Machine-learning estimates, not calculations

{"compound": "Fm-3m InTe(110) on P63/mmc V2GaC(0001)", "method": "ML-predicted r2SCAN+rVV10", "separation work [J m-2]": 2.6}
{"compound": "orthorhombic ZnGeN₂(100)/trigonal CaZn₂As₂(101̄1) stack", "method": "ML-predicted r2SCAN+rVV10", "separation work [J m-2]": 1.1}
{"compound": "orthorhombic GdScO₃(100)/tetragonal MgGeP₂(001) stack", "method": "ML-predicted r2SCAN+rVV10", "separation work [J m-2]": 1.2}
{"compound": "P6/mmm LaGa2(0001) on Pm-3m LaAlO3(110)", "method": "ML-predicted r2SCAN+rVV10", "remark": "this method failed a lab check: work of separation", "separation work [J m-2]": 1.4}
{"compound": "tetragonal FePt(001)/hexagonal Hf₅Si₃(0001) stack", "method": "ML-predicted r2SCAN+rVV10", "separation work [J m-2]": 4.5}
{"compound": "hexagonal C(0001)/monoclinic NbAs₂(201̄) stack", "method": "ML-predicted r2SCAN+rVV10", "separation work [J m-2]": 0.4}
{"compound": "orthorhombic ZrGeTe₄(010)/rhombohedral RbSmS₂(0001) stack", "method": "ML-predicted r2SCAN+rVV10", "separation work [J m-2]": 0.3}
{"compound": "cubic ScPtSb(110)/cubic C(110) stack", "method": "ML-predicted r2SCAN+rVV10", "separation work [J m-2]": 2.7}
{"compound": "orthorhombic CrB(021)/orthorhombic Cu₃Al(100) stack", "method": "ML-predicted r2SCAN+rVV10", "separation work [J m-2]": 4.2}
{"compound": "hexagonal NbAu₂(101̄0)/cubic Au(100) stack", "method": "ML-predicted r2SCAN+rVV10", "separation work [J m-2]": 3.9}
{"compound": "P6/mmm SrAg5(0001) on P63/mmc Zr(10-11)", "method": "ML-predicted r2SCAN+rVV10", "separation work [J m-2]": 2.7}
{"compound": "tetragonal Pa(110)/rhombohedral KLaO₂(0001) stack", "method": "ML-predicted r2SCAN+rVV10", "remark": "this method failed a lab check: work of separation", "separation work [J m-2]": 1.5}
{"compound": "hexagonal TaB₂(101̄1)/rhombohedral Ni₃C(011̄2) stack", "method": "ML-predicted r2SCAN+rVV10", "separation work [J m-2]": 3.9}
{"compound": "hexagonal ZrB₂(112̄0)/orthorhombic InVO₄(011) stack", "method": "ML-predicted r2SCAN+rVV10", "remark": "this method failed a lab check: work of separation", "separation work [J m-2]": 2.2}
{"compound": "Pm-3m TiRu(100) on P-3m1 MgCl2(0001)", "method": "ML-predicted r2SCAN+rVV10", "remark": "this method failed a lab check: work of separation", "separation work [J m-2]": 0.5}
{"compound": "cubic Al(111)/cubic KBr(110) stack", "method": "ML-predicted r2SCAN+rVV10", "remark": "this method failed a lab check: work of separation", "separation work [J m-2]": 0.3}
{"compound": "cubic Mg₂Sn(110)/cubic Rb₂S(110) stack", "method": "ML-predicted r2SCAN+rVV10", "separation work [J m-2]": 0.6}
{"compound": "cubic Rh(111)/cubic V₃Si(110) stack", "method": "ML-predicted r2SCAN+rVV10", "separation work [J m-2]": 5.8}
{"compound": "Cd(0001) on VSi2(0001) (C40 structure)", "method": "ML-predicted r2SCAN+rVV10", "remark": "this method has passed no lab check, and failed one on pairs that react", "ideal work of separation (W_sep) [J m-2]": 1.4}
{"compound": "trigonal GeO₂(101̄0)/orthorhombic PbO(100) stack", "method": "ML-predicted r2SCAN+rVV10", "separation work [J m-2]": 0.8}
{"compound": "hexagonal NdGa₂(0001)/hexagonal Be(0001) stack", "method": "ML-predicted r2SCAN+rVV10", "separation work [J m-2]": 2.7}
{"compound": "hexagonal LiPd(101̄0)/rhombohedral RbTbSe₂(101̄1) stack", "method": "ML-predicted r2SCAN+rVV10", "remark": "this method failed a lab check: work of separation", "separation work [J m-2]": 1}
{"compound": "orthorhombic NiB(010)/cubic ScAl₃(100) stack", "method": "ML-predicted r2SCAN+rVV10", "separation work [J m-2]": 3.6}
{"compound": "rhombohedral NaBiO₃(0001)/tetragonal BiOI(001) stack", "method": "ML-predicted r2SCAN+rVV10", "separation work [J m-2]": 0.2}